Values estimated by a neural network for real and hypothetical materials

ML-r²SCAN run on TiTaC2 (space group Fd-3m), neutral vacancy on the C sublattice (V_{C}), C-rich chemical potentials finished: formation energy = 0.81 eV
ML-r2SCAN+rVV10 with HSE06 band edges run on Pt(110)/LiC(112), lattice match 4 (remark: this method failed a lab check) finished: n-type Schottky barrier height = 1.25 eV
ML-HSE run on AgWO3 (space group P-1), Cl-on-O substitution (Cl_{O}) (remark: further charges may be stable) finished: acceptor ionization energy (-1/0) = 1.31 eV
ML-r²SCAN run on Zn2SbOF5 (110) surface (space group Imm2), from the bulk band edges finished: ionization potential = 7.09 eV
ML-HSE06 + spin-orbit coupling run on AlGaAs (Al content 81.25%)/ZnS0.625Se0.0625Te0.3125 heterojunction on a (110) GaAs substrate (remark: this method failed a lab check) finished: barrier height for electrons going from Al0.8125Ga0.1875As to ZnS0.625Se0.0625Te0.3125 = -0.21 eV
ML-r²SCAN run on ZnYF5 (space group C2/c) finished: hole effective mass mp* = 2.83 m₀
ML-r²SCAN run on Rh5AgSn2 (105) surface (space group I4_1/amd) finished: electron work function = 4.66 eV
ML-HSE06 + spin-orbit coupling run on Hg0.4375Cd0.5625Te/InSb on CdS0.1875Te0.8125(110) (remark: this method failed a lab check) finished: barrier height for holes going from Hg0.4375Cd0.5625Te to InSb = -0.47 eV
ML-r2SCAN+rVV10 with HSE06 band edges run on copper antimony diselenide (space group Pnma), vacancy on the Cu sublattice (V_{Cu}) (remark: further charges may be stable) finished: acceptor ionization energy (-1/0) = 0.00 eV
ML-HSE run on Y3Cu3Sb4 (space group I-43d), Mg-on-Y substitution (Mg_{Y}) (remark: further charges may be stable) finished: acceptor ionization energy (-1/0) = 0.01 eV
an ML model of the study of a defect (r2SCAN, against HSE06's band edges) run on Cu2HgSnS4 (space group I-42m), interstitial H (remark: further charges may be stable) finished: mid-gap defect formation energy in the most favourable chemical-potential limit = 1.14 eV
ML-r²SCAN run on Ni2AlPt2 (001) surface (space group I4/mmm) finished: specific surface energy = 1.73 J m-2
ML-r2SCAN with hybrid band edges run on film of amorphous Zr0.7Si0.3O1.71N0.19 on InGaP2 (remark: a learned potential made the glass; this method failed a lab check) finished: conduction band offset (barrier for electrons) = 1.74 eV
ML-r²SCAN run on RuCr3Ge4 (space group P2_1/m) finished: modulus of rigidity = 70 GPa
ML-r2SCAN+rVV10 run on Al–Ge–Si–O glass (19.4 at.% Al, 11.7 at.% Ge, 5.5 at.% Si and 63.4 at.% O) (remark: a learned potential made the glass) finished: E_form = -2.63 eV atom⁻¹
ML-r2SCAN+rVV10 run on Y2GeBr2 (space group R-3m) finished: effective mass of electrons = 0.37 m₀
ML-r2SCAN+rVV10 run on YPaSe4 (space group C2/m), at 300 K finished: phonon thermal conductivity of the isotopically pure crystal = 5.8 W/m-K
ML-r2SCAN+rVV10 with HSE06 band edges run on TiN(001) on ZrO2(110) (polar orthorhombic hafnia structure) finished: n-type Schottky barrier height = 1.53 eV
ML-r²SCAN run on RbIn(SO4)2 (11-2) surface (space group C2/m) finished: specific surface energy = 0.39 J m-2
ML-r²SCAN run on TiWAl2 (101) surface (space group I4/mmm) finished: electron work function = 3.89 eV
ML-HSE run on Ba3RbS4F (011) surface (space group Pnma), from the bulk band edges finished: ionization potential = 3.98 eV
ML-HSE06 + spin-orbit coupling run on SiGe (Ge content 46.875%)/GaAsP (P content 37.5%) heterojunction on a (001) Si0.75Ge0.25 substrate (remark: this method failed a lab check) finished: barrier height for holes going from Si0.53125Ge0.46875 to GaAs0.625P0.375 = 0.19 eV
ML-r²SCAN run on BAs(001) contacted by V3Pd finished: interface energy = 0.94 J m-2
ML-RPBE run on SrW2O7 (010) surface (space group P2_1/c) finished: adsorption energy of atomic hydrogen at the GGA-RPBE level = 0.49 eV
ML-r2SCAN+U run on RbFeSiO4 (space group P21) finished: heat of formation = -2.43 eV atom⁻¹
ML-r2SCAN+rVV10 with HSE06 band edges run on Sr16ThHf15O48 (space group P-1), interstitial H (remark: further charges may be stable) finished: acceptor ionization energy (-1/0) = 3.94 eV
ML-r2SCAN with hybrid band edges run on film of amorphous Hf0.6Ga0.4O1.31N0.33 on GaN (remark: a learned potential made the glass; this method failed a lab check) finished: conduction band offset (barrier for electrons) = 1.23 eV
ML-r²SCAN run on Ca3Pt2O7 (space group P2/c) finished: heat of formation = -1.97 eV atom⁻¹
ML-r2SCAN+rVV10 run on monolayer InSe on Ag(110) finished: work of adhesion W_adh for rigid separation = 0.62 J m-2
ML-r²SCAN run on H28C15N2O14 (space group P2_1/c) finished: electronic dielectric constant = 2.55
ML-HSE06 + spin-orbit coupling run on Hg0.1875Zn0.8125S0.25Se0.75/GaAsP (P content 75%) heterojunction on a (001) GaAs substrate (remark: this method failed a lab check) finished: barrier height for holes going from Hg0.1875Zn0.8125S0.25Se0.75 to GaAs0.25P0.75 = -0.54 eV
ML-r2SCAN+rVV10 run on GaGeSbTe glass (atomic ratio Ga:Ge:Sb:Te = 8:17:15:60) (remark: a learned potential made the glass) finished: E_form = -0.03 eV atom⁻¹